| formula | theory | remark | work of separation [J/m²] |
|---|---|---|---|
| WO$_3$ (001)–CoAl (110) interface | ML-r²SCAN+rVV10 | this method failed a lab check | 1.05 |